Rough figures, taken from calculations and perturbed at random.

The predicted hole barrier from MgPSe3 into MoTe2 for a bilayer with molybdenum ditelluride on top of MgPSe3 (remark: this method failed a lab check: barrier for holes), using approximate r2SCAN+rVV10 with HSE06 band edges, is -1.57 eV.
Within approximate r2SCAN+rVV10 with HSE06 band edges, the hole barrier from MoSeS into SnS for SnS on MoSeS (remark: this method failed a lab check: barrier for holes) comes to about -0.8 eV.
Property: hole barrier from Mo0.75W0.25S2 into SnS2; system: a bilayer with tin disulfide on top of Mo0.75W0.25S2 (remark: this method failed a lab check: barrier for holes); approximate r2SCAN+rVV10 with HSE06 band edges value: 1.19 eV.
When a bilayer with indium monoselenide on top of gallium selenide (remark: this method failed a lab check: barrier for holes) is treated with approximate r2SCAN+rVV10 with HSE06 band edges, the hole barrier from GaSe into InSe is about -0.16 eV.
Modelling a bilayer with tin disulfide on top of molybdenum trioxide (remark: this method failed a lab check: barrier for holes) with approximate r2SCAN+rVV10 with HSE06 band edges, one finds that the hole barrier from MoO3 into SnS2 is about -1.87 eV.
In approximate r2SCAN+rVV10 with HSE06 band edges, the hole barrier from ZrS2 into WSSe associated with a bilayer with WSSe on top of zirconium disulfide (remark: this method failed a lab check: barrier for holes) is -1.77 eV.
Approximate r2SCAN+rVV10 with HSE06 band edges predicts the hole barrier from MoSTe into GaTe for a bilayer with gallium telluride on top of MoSTe (remark: this method failed a lab check: barrier for holes) to be about 0.74 eV.
Applied to a bilayer with lead iodide on top of BiClTe (remark: this method failed a lab check: barrier for holes), approximate r2SCAN+rVV10 with HSE06 band edges gives the hole barrier from BiClTe into PbI2 as 0.18 eV.
